Output of a DFT surrogate for real and hypothetical materials (not calculations):

Task: estimate the ML-r²SCAN with HSE06's shift result for S0.5Te0.42Co0.08 glass (remark: a learned potential made the glass; this method failed a lab check).
Answer: predicted optical band gap (Tauc) 0.83 eV

Q: What does ML-r²SCAN with HSE06's shift give for Ta0.76Hf0.13Ge0.11Ox glass (remark: a learned potential made the glass; this method failed a lab check)?
A: The predicted optical band gap (Tauc) is 4.76 eV.

Q: What does ML-r²SCAN with HSE06's shift give for hafnium lutetium oxynitride glass (Hf0.87Lu0.13O1.36N0.384) (remark: a learned potential made the glass; this method failed a lab check)?
A: The predicted optical band gap (Tauc) is 3.88 eV.

Q: What does ML-r²SCAN with HSE06's shift give for W0.62Ti0.38Ox glass (remark: a learned potential made the glass; this method failed a lab check)?
A: The predicted optical band gap (Tauc) is 4.03 eV.

Q: What does ML-r²SCAN with HSE06's shift give for Hf0.43Lu0.43La0.14Ox glass (remark: a learned potential made the glass; this method failed a lab check)?
A: The predicted optical band gap (Tauc) is 5.45 eV.

Q: What does ML-r²SCAN with HSE06's shift give for Si0.49Ba0.35La0.16Ox glass (remark: a learned potential made the glass; this method failed a lab check)?
A: The predicted optical band gap (Tauc) is 6.05 eV.

Task: estimate the ML-r²SCAN with HSE06's shift result for Sn0.45In0.25Al0.16Zn0.14Ox glass (remark: a learned potential made the glass; this method failed a lab check).
Answer: predicted optical band gap (Tauc) 2.43 eV

Q: What does ML-r²SCAN with HSE06's shift give for amorphous Fe62Ta38 oxide (remark: a learned potential made the glass; this method failed a lab check)?
A: The predicted optical band gap (Tauc) is 4.18 eV.

Task: estimate the ML-r²SCAN with HSE06's shift result for amorphous Si69La20B8Al3 oxynitride with 23% N (remark: a learned potential made the glass; this method failed a lab check).
Answer: predicted optical band gap (Tauc) 5.34 eV

Task: estimate the ML-r²SCAN with HSE06's shift result for amorphous Si21Se17Te62 (remark: a learned potential made the glass; this method failed a lab check).
Answer: predicted optical band gap (Tauc) 0.93 eV

Task: estimate the ML-r²SCAN with HSE06's shift result for Si0.92W0.08Ox glass (remark: a learned potential made the glass; this method failed a lab check).
Answer: predicted optical band gap (Tauc) 5.44 eV

Q: What does ML-r²SCAN with HSE06's shift give for zirconium titanium oxynitride glass (Zr0.68Ti0.32O1.381N0.413) (remark: a learned potential made the glass; this method failed a lab check)?
A: The predicted optical band gap (Tauc) is 3.39 eV.

Q: What does ML-r²SCAN with HSE06's shift give for Sb0.51Se0.32Te0.17 glass (remark: a learned potential made the glass; this method failed a lab check)?
A: The predicted optical band gap (Tauc) is 0.67 eV.

Q: What does ML-r²SCAN with HSE06's shift give for amorphous Ti64Al28Nb8 oxide (remark: a learned potential made the glass; this method failed a lab check)?
A: The predicted optical band gap (Tauc) is 4.10 eV.

Q: What does ML-r²SCAN with HSE06's shift give for Ta0.51Bi0.39Nb0.1Ox glass (remark: a learned potential made the glass; this method failed a lab check)?
A: The predicted optical band gap (Tauc) is 4.06 eV.

Task: estimate the ML-r²SCAN with HSE06's shift result for Nb0.74Al0.15Ca0.11Ox glass (remark: a learned potential made the glass; this method failed a lab check).
Answer: predicted optical band gap (Tauc) 4.30 eV

Task: estimate the ML-r²SCAN with HSE06's shift result for Ca0.54Nb0.46Ox glass (remark: a learned potential made the glass; this method failed a lab check).
Answer: predicted optical band gap (Tauc) 4.72 eV

Task: estimate the ML-r²SCAN with HSE06's shift result for amorphous Nb88Ti12 oxide (remark: a learned potential made the glass; this method failed a lab check).
Answer: predicted optical band gap (Tauc) 4.13 eV

Task: estimate the ML-r²SCAN with HSE06's shift result for amorphous Ge27Se63Sb10 (remark: a learned potential made the glass; this method failed a lab check).
Answer: predicted optical band gap (Tauc) 1.61 eV

Q: What does ML-r²SCAN with HSE06's shift give for Te0.56Ta0.34Si0.1Ox glass (remark: a learned potential made the glass; this method failed a lab check)?
A: The predicted optical band gap (Tauc) is 3.87 eV.

Task: estimate the ML-r²SCAN with HSE06's shift result for amorphous Al56Si34Zr10 oxynitride with 58% N (remark: a learned potential made the glass; this method failed a lab check).
Answer: predicted optical band gap (Tauc) 3.89 eV

Q: What does ML-r²SCAN with HSE06's shift give for Te0.75Ga0.19Se0.06 glass (remark: a learned potential made the glass; this method failed a lab check)?
A: The predicted optical band gap (Tauc) is 0.66 eV.

Task: estimate the ML-r²SCAN with HSE06's shift result for Si0.46Ge0.22Al0.21Zr0.11Ox glass (remark: a learned potential made the glass; this method failed a lab check).
Answer: predicted optical band gap (Tauc) 5.74 eV

Q: What does ML-r²SCAN with HSE06's shift give for Te0.5Ge0.32Sb0.18 glass (remark: a learned potential made the glass; this method failed a lab check)?
A: The predicted optical band gap (Tauc) is 0.44 eV.

Task: estimate the ML-r²SCAN with HSE06's shift result for Zn0.9Ti0.1Ox glass (remark: a learned potential made the glass; this method failed a lab check).
Answer: predicted optical band gap (Tauc) 2.62 eV

Q: What does ML-r²SCAN with HSE06's shift give for Al0.94Zr0.06Ox glass (remark: a learned potential made the glass; this method failed a lab check)?
A: The predicted optical band gap (Tauc) is 5.71 eV.

Q: What does ML-r²SCAN with HSE06's shift give for As0.92In0.08 glass (remark: a learned potential made the glass; this method failed a lab check)?
A: The predicted optical band gap (Tauc) is 0.86 eV.

Q: What does ML-r²SCAN with HSE06's shift give for Hf0.74La0.12Y0.08Si0.06Ox glass (remark: a learned potential made the glass; this method failed a lab check)?
A: The predicted optical band gap (Tauc) is 5.58 eV.

Task: estimate the ML-r²SCAN with HSE06's shift result for Zr0.64Nb0.36Ox glass (remark: a learned potential made the glass; this method failed a lab check).
Answer: predicted optical band gap (Tauc) 4.37 eV

Q: What does ML-r²SCAN with HSE06's shift give for amorphous Se78La22 oxynitride with 39% N (remark: a learned potential made the glass; this method failed a lab check)?
A: The predicted optical band gap (Tauc) is 3.44 eV.

Q: What does ML-r²SCAN with HSE06's shift give for Sc0.54B0.38Ti0.08Ox glass (remark: a learned potential made the glass; this method failed a lab check)?
A: The predicted optical band gap (Tauc) is 4.60 eV.

Q: What does ML-r²SCAN with HSE06's shift give for Al0.72Ta0.28Ox glass (remark: a learned potential made the glass; this method failed a lab check)?
A: The predicted optical band gap (Tauc) is 5.01 eV.